Estimated by a model fitted to DFT

{"formula": "monoclinic HfO₂", "sg": "P2₁/c", "case": "substitutional Li impurity at the Hf site neighboring a native O interstitial", "xc": "surrogate hybrid DFT (HSE06)", "remark": "shallow levels aren't counted", "transition level above valence band (+1/0) [eV]": 1.1}
{"formula": "4H-SiC", "sg": "P63mc", "case": "P on C's site next to interstitial Ni", "xc": "estimated hybrid DFT (HSE06)", "remark": "shallow levels aren't counted", "transition level above valence band (+1/0) [eV]": 2.46}
{"formula": "Al₂O₃", "sg": "C2/m", "case": "interstitial Ta diffusion, θ-phase, 3+ charge state", "xc": "estimated hybrid DFT (HSE06)", "migration barrier [eV]": 1.36}